A fitted model's guesses (not calculations):

With ML-r2SCAN, without spin-orbit coupling, over all directions, we obtain for C7H8ClCuN3O2 (P-1) an effective mass of electrons of 22.1 m_0.